Task: estimate the ML-r²SCAN with HSE06 band edges result for interstitial C in GeC (R3m) (remark: further charges may be stable).
Answer: (0/1+) CTL above the VBM 1.32 eV

Q: What does ML-r2SCAN give for MnPd2Zn (Pmmm, #47)?
A: The ωp is 3.86 eV.

Task: estimate the ML-r²SCAN+rVV10 with HSE06 band edges result for In(101) on delafossite-structured CuAlO2(01−12).
Answer: Schottky barrier Φn 1.35 eV

Q: What does ML-HSE06 give for Sr3B6O11F2(001) (P21, #4) (from the bulk band edges)?
A: The ionization energy is 7.42 eV.